Estimates, from a fitted model

ML-estimated Debye θ [K]:
DyNi₉Si₄: 417
I$_{2}$O$_{7}$ [C2/c]: 271
Cd-Cr-Au compound CdCr$_{2}$Au: 248
V$_{0.5}$P$_{1.5}$O$_{5}$: 461
Rb-Al-Sn compound Rb$_{2}$Al$_{2}$Sn$_{3}$ [P2$_{1}$/c]: 188
K-Rh compound KRh: 159
V-Ga compound V$_{0.19}$Ga$_{0.81}$: 324
V0.3Mo4.7Si3 [I4/mcm]: 570
LuRh$_{6}$Ge$_{6}$ (lutetium rhodium germanide): 371
Zr-Co-Ni compound ZrCoNi$_{2}$: 380
Ag$_{4}$GeTe$_{3}$: 145
NiNdTe (nickel neodymium telluride): 216
HoTa$_{3}$Se$_{6}$ (holmium tantalum selenide): 247
YAgS$_{2}$ (yttrium silver sulfide) [R$\bar{3}$m]: 241
RbMgP (rubidium magnesium phosphide): 302
Cr$_{7}$P (chromium phosphide): 545
NiNaPO$_{4}$: 557
LaCu$_{3}$Ru$_{4}$Se$_{12}$ (lanthanum copper ruthenium selenide): 260
Co-Rh-Bi compound CoRhBi$_{3}$: 155
LaSi$_{3}$Ni: 441
LuGeB: 374
PAu: 185
Mn-Sn compound Mn$_{1.08}$Sn$_{2.92}$: 245
GdLu3W3C8: 391